Machine-learned estimates follow: all values approximate what the named method would give, and none is a calculation or measurement. Some random noise has been added.

Our surrogate r2SCAN estimate of the bulk-to-interface transfer energy (dopant energy at the best interface site minus that in the semiconductor) for the TiAl2/Si(110) heterointerface hosting an extra Zr atom between lattice sites (remark: an idealized interface) is -1.84 eV.
When TiAl(101)/IrO2(100) (rutile structure) with N at a coverage of 0.10 ML between film and substrate (remark: not checked against measurements) is treated with surrogate r2SCAN, the work of separation after relaxation is 5.30 J/m2.
In this work, the defect-pair binding energy for a defect pair in BN (P63/mmc) with one Fe atom in place of a host B atom next to Ni at a site normally held by B (remark: all defects neutral) at the surrogate HSE06 level is 0.71 eV.
Question: For the defect in germanium made by adding an interstitial C atom to a single As2V defect, what is the neutral-interstitial binding energy in surrogate HSE06? Answer: 2.6 eV.
According to surrogate HSE06, the binding energy (energy released when two neutral defects form a neutral pair) for ZnSe (F-43m) containing substitutional Sb on the Zn site and substitutional Sb on the Se site as nearest neighbours equals about 2.79 eV.
The surrogate r2SCAN prediction for the relaxed separation work of the TiN(001)-on-HfSi(111) (FeB structure) interface carrying F at a coverage of 1/3 ML (remark: not checked against measurements) is 0.5 J/m².
